a-Fe₀.₇₂Co₀.₁₁Si₀.₀₇B₀.₁ was studied in ML-DFT (r2SCAN) (remark: a learned potential made the glass), where its volumetric mass density equals 7.39 g/cm3.